Estimates, from a fitted model

ML-estimated forbidden gap [eV]:
SmH3 (samarium trihydride) | 2.48
Tl2In0.9Al0.1GaSe4 | 1.62
Bi1.05Sb0.95Te3 | 0.15
Cs2Mg0.7Zn0.3Ge3Se8 | 2.13
O2 Sn1 Sr2 Te2 | 1.33
As1 Ir1 S1 | 1.62
LiTl3Cd2O6 | 1.96
Co0.67Ni0.33TiO3 | 2.22
DyP0.85F0.15S4 (I41/acd) | 2.90
K6 Ni1 O8 Si2 | 3.70
Br2 Co1 O6 | 3.73
Ce1 La1 Se3 | 1.10
Li1 O2 Sm1 | 5.35
Ca1 Nb2 O10 Ti2 | 3.34
Se4 Ti1 Tl4 | 1.36
Sr4Ge3S9Cl2 | 2.92
Cs2SnBr4.37Cl1.63 (Fm-3m) | 3.26
Co2 O2 S3 Sb2 | 1.63
KNa3SeO5 | 3.99
Li1 Rb1 Se4 | 1.74
C1 Ce1 I1 O2 | 2.86
Ag2 Rb2 Se4 Sn1 | 1.95
Er3Sc5S12 | 2.00
SrSn0.8C0.2N2 | 2.11